- AlBiAsSeS (space group #2): ML-r2SCAN meta-GGA static permittivity 16.4
- TbRu3Cu2 (space group #121), (110) surface plane: an ML model of the study of adsorption in HSE06+D4 (starting from r2SCAN's structures) adsorption energy of O by HSE06+D4 -1.31 eV
- Pd7Cu3 (space group #12): ML-r2SCAN meta-GGA energy of formation -0.06 eV/atom
- MgAl2Se2S2 (space group #166), N on the S site: ML-HSE06 hybrid DFT (remark: further charges may be stable) transition level above valence band (0/-1) 0.72 eV
- Sr2PO3Br (space group #62), Sr self-interstitial: ML-HSE06 hybrid DFT (remark: further charges may be stable) transition level above valence band (+1/0) 4.29 eV
- amorphous Ti66Si34 oxide: ML-r2SCAN+rVV10 (remark: a learned potential made the glass) formation energy -3.16 eV/atom
- non-crystalline La20.6Zr16.2O63.2: ML-r2SCAN with HSE06's shift (remark: a learned potential made the glass; this method failed a lab check) estimated Tauc gap 5.20 eV
- GaCr3N2 (space group #194), (10-11) surface plane: ML-r2SCAN meta-GGA work function 4.14 eV
- amorphous Ti0.8Ga0.2O1.9 on monolayer MoSe2: ML-r2SCAN with hybrid band edges (remark: a learned potential made the glass; this method failed a lab check) electron barrier 0.17 eV
- Y2CoVN4 (space group #14), (011) surface plane: an ML model of the study of adsorption in HSE06 (starting from r2SCAN's structures) adsorption energy of H2O by HSE06 -0.97 eV
- Pd(110)/PtSe2 monolayer: ML-r2SCAN+rVV10 unrelaxed work of separation 1.77 J/m²
- a-Sb17Si9S74: ML-r2SCAN+D3 (remark: a learned potential made the glass) formation energy -0.20 eV/atom
- K2LiInBi2 (space group #72), at 300 K: ML-r2SCAN+rVV10 isotopically pure lattice thermal conductivity 1.45 W/(m K)
- TaIr in contact with c-BN(001): ML-r2SCAN with HSE06 band edges (remark: this method failed a lab check) electron barrier 3.33 eV
- MnV4O5 (space group C2/m), V and Mn on each other's sites, charge: 0: ML-r2SCAN+U energy to exchange two nearby atoms 0.56 eV
- Ga7Si (space group #166): ML-r2SCAN meta-GGA energy of formation 0.15 eV/atom